Rough figures, taken from calculations and perturbed at random.

System: In incorporated on Al or Ga sites at the AlN/GaN(0001) heterojunction interface (0.71×10¹⁴ per cm²); functional: approximate r²SCAN; segregation energy E_seg from the GaN interior: about -0.17 eV.
Note on ruthenium containing dissolved aluminum at 600 kelvin: E_seg,min with approximate r²SCAN is about -0.64 eV.
For Bi substituting for Ge or Si at the Si/Si0.75Ge0.25(001) interface (0.83×10¹⁴ per cm²) (remark: the alloy is an ordered stand-in), approximate r²SCAN gives the segregation energy from bulk Si as about -0.04 eV.
Question: For a complex of lanthanum substituting for aluminum and a copper interstitial defect in α-aluminum oxide (R-3c, rhombohedral) (remark: La_Al–Cu_i(+4) may not be converged), what is the ε(4+/3+) − E_v in approximate r²SCAN? Answer: about -0.3 eV.
The binding energy of the solute-vacancy pair (positive when bound) for vacancy-assisted diffusion of substitutional vanadium on titanium sites in hcp titanium (P63/mmc, hexagonal) (remark: The search reached its limit of time before it had tried every likely hop, so a lower path is likelier than usual), according to approximate r²SCAN, is 0.16 eV.
Note that the approximate r2SCAN with HSE06 band edges Schottky barrier to the valence band for the V3Si/AlN(0001) interface (remark: this method failed its lab check) is 3.5 eV.
Estimated binding energy (isolated defects minus complex) for B(Mg)^• + Ti(Mg)^• → (B(Mg)-Ti(Mg))^•• for B on Mg's site next to Ti on Mg's site in MgO (Fm-3m) (remark: B_Mg–Ti_Mg can rearrange into a lower defect) (approximate r²SCAN): about -0.1 eV.
Evaluating the binding energy (isolated defects minus complex) for E_F at the CBM for a complex of lanthanum substituting for strontium and a hydrogen interstitial defect in tetragonal STO (I4/mcm, tetragonal) (remark: sensitive to the host's soft mode; the perfect host can distort, which the reference lacks) with approximate HSE gives 0.03 eV.
Applied to vacancy-assisted diffusion of substitutional iron on aluminum sites in aluminum arsenide (triply negative, unpaired electrons: 5), approximate r²SCAN gives the maximum E_saddle among steps that move the dopant as 1.20 eV.
The binding energy (isolated defects minus complex) for Mg(Al)′ + V(Al)′ → (Mg(Al)-V(Al))′′ obtained with approximate HSE for a complex of magnesium substituting for aluminum and an aluminum vacancy in rhombohedral perovskite LAO (remark: the host may rearrange around v_Al(-1)) is 0.5 eV.
Note on migration of the boron interstitial in monoclinic hafnia (P21/c, monoclinic, triply positive): energy barrier for migration along [0 0 1] with approximate r²SCAN is about 0.44 eV.
Within approximate r2SCAN with HSE06 band edges, the Schottky barrier to the valence band for the CoAl/AlGaSb2(001) interface (remark: this method failed a lab check: a barrier's change between two contacts on one III–V crystal; this method failed a lab check: a barrier's change between two nitrides or other such compounds on Si or Ge) comes to about 0.2 eV.
The approximate HSE value of the binding energy (isolated defects minus complex) for B(Si)′ + H(i)′ → (B(Si)-H(i))′′ for B on Si's site next to interstitial H in β-Si3N4 (P63/m) is about -0.36 eV.
The value we adopt for the approximate HSE binding energy (isolated defects minus complex) for neutral defects of a complex of magnesium substituting for indium and silicon substituting for indium in indium phosphide is about 1.5 eV.
The segregation free energy at grain boundaries (ΔF_seg) for palladium containing dissolved tungsten at 600 kelvin, according to approximate r²SCAN, is -0.26 eV.
For cubic SrPd2(111) grown on tetragonal CuAlS2(103) (remark: this method failed a lab check: work of separation), the separation work expected from approximate r2SCAN+rVV10 is about 1.1 J/m².
When the O-decorated Σ3(112) GB in W (interstitial position 1) is treated with approximate r2SCAN (Ansatz, on a learned potential's structure, grain ang: 18, mesh ang: 48, relaxed ang: 10), the grain boundary segregation energy per defect is about -1.72 eV.
For the segregation energy E_seg from the Si0.75Ge0.25 interior of substitutional Al on Ge or Si sites at the Si0.75Ge0.25/Si(001) interface (0.84×10¹⁴ per cm²) (remark: the alloy is an ordered stand-in), approximate r²SCAN yields 0.01 eV.
